Ca2ScGaO5 (space group Pnma), at 300 K / ML-r²SCAN+U / lattice thermal conductivity along the c axis 3.4 W/(m·K)
AgFe(SO4)2 (space group No. 1), at 300 K / ML-r²SCAN+U / lattice thermal conductivity along the c axis 1.0 W/(m·K)
BaAg6O4 (space group Pnna), at 300 K / ML-DFT (r2SCAN) / lattice thermal conductivity along the c axis 0.7 W/(m·K)
SrAlB3O7 (space group No. 67), at 300 K / ML-DFT (r2SCAN) / lattice thermal conductivity along the c axis 13 W/(m·K)
LiMo2O4 (space group No. 74), at 300 K / ML-r²SCAN+U / lattice thermal conductivity along the c axis 13 W/(m·K)
Fr3Eu3Si3SnSe16 (space group No. 19), at 300 K / ML-r²SCAN+rVV10 / lattice thermal conductivity along the c axis 0.35 W/(m·K)
LaTb6BW2O18 (space group No. 9), at 300 K / ML-DFT (r2SCAN) / lattice thermal conductivity along the c axis 2.5 W/(m·K)
PrFe3(BO3)4 (space group No. 15), at 300 K / ML-DFT (r2SCAN) / lattice thermal conductivity along the c axis 4 W/(m·K)
YZr2O5 (space group No. 60), at 300 K / ML-r²SCAN+U / lattice thermal conductivity along the c axis 4 W/(m·K)
LiGa(SO4)2 (space group C2/m), at 300 K / ML-DFT (r2SCAN) / lattice thermal conductivity along the c axis 1.8 W/(m·K)
AgAl5O8 (space group No. 111), at 300 K / ML-r²SCAN+rVV10 / lattice thermal conductivity along the c axis 1.7 W/(m·K)
Cd2ThH8 (space group Immm), at 300 K / ML-DFT (r2SCAN) / lattice thermal conductivity along the c axis 4 W/(m·K)